triclinic Mn10O11 [P-1, triclinic] was studied in ML-r2SCAN+U, where its bulk modulus equals 144 GPa.
Within ML-r2SCAN with HSE06 band edges, the Vac_Ga defect in monoclinic Ga2V4S7 [C2/m, monoclinic] (growth conditions giving the lowest defect formation energy) (remark: further charges may be stable) is found to have a formation energy with Fermi level in mid gap of -0.11 eV.
tetragonal CoInAsTe [P422, tetragonal] was studied in ML-hybrid DFT (HSE06), where its predicted band gap equals 0.95 eV.
non-crystalline CaO-SiO2-Al2O3 (molar ratio 48.4:46.3:5.3) was studied in ML-DFT (r2SCAN) (remark: a learned potential made the glass), where its static dielectric constant equals 8.7.
non-crystalline Si0.75Sr0.25O1.62N0.09 was studied in ML-r2SCAN+rVV10 (remark: a learned potential made the glass), where its density equals 2.96 g/cm³.
monoclinic Sr32O31 [P2/m, monoclinic] was studied in ML-hybrid DFT (HSE06), where its predicted band gap equals 0.14 eV.
monoclinic arsenic telluride (201) on tetragonal hafnium oxide (001) was studied in ML-r2SCAN+rVV10 (remark: this method failed a lab check), where its work of separation equals 0.30 J/m².
orthorhombic ordered Sn0.5Ge0.5S [Pmc21, orthorhombic] was studied in ML-r2SCANh, where its electronic permittivity equals 11.2.